Approximate values from a learned model.

crystal & functional & remark & result \\
\hline
tetragonal Cr$_5$B$_3$(112) contact to ilmenite-type CaSnO$_3$(0001) & ML-r2SCAN+rVV10 with HSE06 band edges & this method failed a lab check & φ$_{Bn}$ 0.0 eV \\
body-centered cubic Na(100) on a cubic IrP$_3$(100) substrate & ML-r2SCAN+rVV10 & this method failed a lab check & ideal work of separation 1.7 J/m2 \\
a-Te-Ge-Ag-Se (14 at.% Ge, 13 at.% Ag and 9 at.% Se, balance Te) & ML-r2SCAN meta-GGA & a learned potential made the glass & static k value 32 \\
In(101) on an orthorhombic perovskite-structured YAlO$_3$(001) substrate & ML-r2SCAN+rVV10 with HSE06 band edges & - & φ$_{Bn}$ 3.2 eV \\